Surrogate-model predictions

When a pair made of Zr on the Zn site and interstitial Cl in zinc blende ZnS (F4̄3m) is calculated with ML-predicted HSE, the pairing energy for (Zr_Zn–Clᵢ)⁻¹ from Zr_Zn⁰ + Clᵢ⁻¹ (energy released on pairing) is 0.58 eV.
We ran estimated HSE on a pair made of Ba on the Al site and Na on the Al site in AlN and found that its pairing energy for (Ba_Al–Na_Al)⁰ from Ba_Al⁰ + Na_Al⁰ (energy released on pairing) is 1.32 eV.
We ran estimated HSE on a pair made of C on the O site and Ti on the Zr site in zircon-type ZrSiO₄ (remark: shallow levels aren't counted) and found that its E(+6/+4) - E_VBM is 1.58 eV.
When a pair made of Sr on the Hf site and Ti on the Hf site in ordered Hf₀.₅Zr₀.₅O₂ (Pc) (an ordered alloy) is calculated with ML-predicted HSE (remark: shallow levels aren't counted), the E(0/−2) - E_VBM is 1.36 eV.
When Mn on Al's site next to interstitial Cl in zinc-blende AlAs (F-43m) is calculated with estimated HSE, the pairing energy for neutral defects (energy released on pairing) is 1.48 eV.
When a pair made of Ni on the Si site and S on the C site in 4H-SiC is calculated with estimated HSE (remark: shallow levels aren't counted), the E(+2/+1) - E_VBM is 0.11 eV.
We ran estimated HSE on a pair made of Cl on the O site and Mo on the La site in hexagonal La₂O₃ (P3̄m1) and found that its pairing energy for (Cl_O–Mo_La)⁻⁴ from Cl_O⁻¹ + Mo_La⁻³ (energy released on pairing) is 1.56 eV.
When a pair made of Ca on the Ga site and Si on the Ga site in monoclinic Ga₂O₃ is calculated with surrogate HSE (remark: shallow levels aren't counted), the E(+1/0) - E_VBM is 0.53 eV.
When interstitial vanadium diffusion in BeO (P6₃mc) (wurtzite, q = +1) is calculated with ML-r²SCAN, the migration barrier is 1.57 eV.
We ran surrogate HSE on a pair made of a Ga substitutional and a Ti substitutional in Si and found that its pairing energy for (Ga_Si–Ti_Si)⁻¹ from Ga_Si⁻¹ + Ti_Si⁰ (energy released on pairing) is 0.09 eV.
We ran ML-estimated r²SCAN on interstitial Ba (Baᵢ) diffusion in HfO₂ (Pca2₁) (polar orthorhombic, q = +2) and found that its migration barrier is 1.95 eV.
We ran estimated HSE on a pair made of Si on the Al site and interstitial vanadium in theta-Al₂O₃ (remark: shallow levels aren't counted) and found that its E_CBM - E(+2/+1) is 2.18 eV.
We ran estimated r²SCAN on diffusion of the Li_Ga-v_Ga complex in GaAs (q = -5) and found that its migration barrier is 1.82 eV.
We ran ML-estimated HSE on Re on Zr's site next to Sr on Zr's site in monoclinic ZrO2 (P21/c) and found that its pairing energy for (Re_Zr–Sr_Zr)⁰ from Re_Zr⁺² + Sr_Zr⁻² (energy released on pairing) is 1.06 eV.
When a pair made of Ge on the Sn site and interstitial Mn in α-SnO is calculated with ML-HSE (remark: shallow levels aren't counted), the E(+2/+1) - E_VBM is 0.47 eV.
When a pair made of interstitial Cu and interstitial Na in quartz (SiO₂) (P3₂21) is calculated with estimated HSE, the pairing energy for Fermi level at the valence band maximum (energy released on pairing) is -1.44 eV.